Values estimated by a neural network for materials that may not exist (not first-principles results).

[ML-r2SCAN+rVV10] SrSeF [C2/m], (20-1) slab, from the bulk band edges: ionization energy = 4.93 eV
[ML-r2SCAN+U] Sr2CoF6 [P2_1/c], (10-2) slab, from the bulk band edges: ionization energy = 6.41 eV
[ML-HSE] InYSe3 [Pnma], (010) slab, from the bulk band edges: ionization energy = 6.31 eV
[ML-r²SCAN] Rb2PbO2 [P-1], (11-1) slab, from the bulk band edges: ionization energy = 3.19 eV
[ML-r²SCAN] Ba4SnO6 [R-3c], (11-20) slab, from the bulk band edges: ionization energy = 3.70 eV
[ML-HSE] MgTa2Se6 [Pbcn], (010) slab, from the bulk band edges: ionization energy = 6.06 eV
[ML-HSE] Tl6SeBr4 [P4/mnc], (101) slab, from the bulk band edges: ionization energy = 5.06 eV
[ML-HSE] Fr3CoBr5 [I4/mcm], (100) slab, from the bulk band edges: ionization energy = 6.32 eV
[ML-r²SCAN] K2Mg(NH2)4 [P-1], (001) slab, from the bulk band edges: ionization energy = 3.93 eV
[ML-r2SCAN+rVV10] K3AgF7 [Cm], (20-1) slab, from the bulk band edges: ionization energy = 7.05 eV
[ML-r2SCAN+U] Sr2Fe(GaO3)2 [Cm], (112) surface, from the bulk band edges: ionization energy = 4.44 eV
[ML-r2SCAN+rVV10] CsFe2Se3 [Cmcm], (130) surface, from the bulk band edges: ionization energy = 5.14 eV